Estimates for ideal, clean interfaces

MgO(100) (Fm-3m) grown on KAuO<sub>2</sub>(010) (Pmmm) by ML-predicted r2SCAN+rVV10 → work of separation 0.21 J/m²
Ir<sub>2</sub>Si(001) (Pnma) grown on NbN(10-12) (P-6m2) by ML-predicted r2SCAN+rVV10 → work of separation 4.7 J/m²
YPt<sub>3</sub>(110) (Pm-3m) grown on ThCl<sub>4</sub>(101) (I4<sub>1</sub>/amd) by ML-predicted r2SCAN+rVV10 (remark: this method failed a lab check: work of separation) → work of separation 1.1 J/m²
I4/mmm Ba2HfS4(110) on I4/mmm Sr4P2O(110) by ML-predicted r2SCAN+rVV10 → work of separation 0.9 J/m²